Neural-network predictions for known or invented materials (not simulated directly)

Calculations on BaO in F-43m with ML-DFT (r2SCAN) yield a static dielectric constant of 10.4.